ML estimates for known or invented materials (not first-principles results).

Calculations on Si3B4 (space group P1, #1) with ML-r²SCAN yield an intraband plasma frequency of 2.6 eV.

With ML-r2SCAN+rVV10, we obtain for a (01-12)-oriented surface of LaMgPaZn4Se9 (space group P-3m1, #164) (from the bulk band edges) an ionization potential (IP) of 5.6 eV.

With ML-r2SCAN+rVV10, we obtain for the B-terminated ReB2(0001) (rhenium diboride structure)–Ir(111) interface (remark: this method failed a lab check) an ideal work of separation (W_sep) of 3.5 J/m².

Calculations on amorphous 79.5SiO2–17.5Al2O3–3La2O3 (mol%) with ML-r²SCAN (remark: a learned potential made the glass) yield an E_form of -3.0 eV per atom.

Calculations on a (151)-oriented surface of CsMnUS3 (space group Cmcm, #63) with ML-r2SCAN+rVV10 yield a workfunction of 3.0 eV.

With an ML model of a dielectric-dependent hybrid + spin-orbit coupling, we obtain for the KTa0.75Nb0.25O3/Sr0.5Ca0.5HfO3 interface (substrate: KTa0.25Sb0.75O3(001)) (remark: this method failed a lab check) a valence band step from Sr0.5Ca0.5HfO3 to KTa0.75Nb0.25O3 of 0.2 eV.

With ML-r2SCAN+rVV10, we obtain for C8H9BrOS (space group P-1, #2) a modulus of rigidity of 5 GPa.

Calculations on bilayer Nb3SiTe6 with ML-r2SCAN+rVV10 (remark: this method failed a lab check) yield an interfacial work of separation of 0.36 J/m².

With ML-r2SCAN+rVV10, we obtain for a-Sb18Ge11Te21S50 (remark: a learned potential made the glass) a Young's modulus E of 18 GPa.

With ML-RPBE, we obtain for a (120)-oriented surface of YMg9Pd3 (space group C2/m, #12) an energy of oxygen adsorption with the revised Perdew–Burke–Ernzerhof (RPBE) functional of -2.3 eV.

Calculations on BaHf0.25Sn0.75O3/SrZr0.25Ti0.75O3 on BaSnO3(001) with an ML model of a dielectric-dependent hybrid + spin-orbit coupling (remark: this method failed a lab check) yield a valence band step from SrZr0.25Ti0.75O3 to BaHf0.25Sn0.75O3 of -0.6 eV.

Calculations on LiAg5F6 (space group C2/m, #12) with ML-HSE yield an estimated band gap of 1.7 eV.

With ML-r2SCAN+rVV10, we obtain for amorphous Al86Mg14 oxide (remark: a learned potential made the glass) an E_form of -3.2 eV per atom.

Calculations on a (112)-oriented surface of Si4Ni24Bi3Sb (space group P4/nmm, #129) with ML-r²SCAN yield an E_ads(Cl) from r2SCAN of -1.6 eV.

Calculations on Pm-3m CsPbBr3(110) on P-3m1 Pr2O3(0001) with ML-r2SCAN+rVV10 with HSE06 band edges (remark: 4f levels left out) yield a valence band step from Pr2O3 to CsPbBr3 of 1.7 eV.

Calculations on K4CeZn6Sn3Se16 (space group P21/c) with ML-r2SCAN and r2SCAN+rVV10 yield a static dielectric constant κ of 11.

With ML-HSE, we obtain for an aluminum-on-strontium antisite in Sr3Bi2Al2O3 (space group P6_3, #173) (remark: further charges may be stable) a transition level ε(+1/0) measured from the VBM of 1.0 eV.

With ML-r2SCAN with HSE06's shift, we obtain for amorphous 76GeO2–17Ga2O3–7ZrO2 (mol%) (remark: a learned potential made the glass; this method failed a lab check) an estimated Tauc bandgap E_g of 4.3 eV.

With ML-r2SCAN with HSE06's shift, we obtain for a-Zr0.46La0.21Si0.17Ba0.16O0.519N0.811 (remark: a learned potential made the glass; this method failed a lab check) an estimated Tauc bandgap E_g of 3.0 eV.

With ML-r2SCAN with HSE06's shift, we obtain for amorphous 41.5La2O3–21.1Nb2O5–37.4WO3 (mol%) (remark: a learned potential made the glass; this method failed a lab check) an estimated Tauc bandgap E_g of 4.5 eV.

With ML-r2SCAN and HSE06, we obtain for Sn6P2S2O15 (space group C2/m, #12) a static dielectric constant κ of 19.

Calculations on Ti6O11(OH)2 (space group C2/m) with ML-r²SCAN (remark: without LO-TO splitting) yield a highest optical phonon frequency at Γ of 3646 cm⁻¹.

Calculations on In0.3125Ga0.6875As0.5625Sb0.4375/GaAs0.75Sb0.25 on GaAs(001) with ML-HSE06 + spin-orbit coupling (remark: this method failed a lab check) yield a valence band step from GaAs0.75Sb0.25 to In0.3125Ga0.6875As0.5625Sb0.4375 of 0.3 eV.

With ML-r2SCAN+rVV10 with HSE06 band edges, we obtain for a hexagonal Ti2InN(0001)/cubic MgAl2O4(100) stack (remark: this method failed a lab check) an n-type Schottky barrier height of 2.5 eV.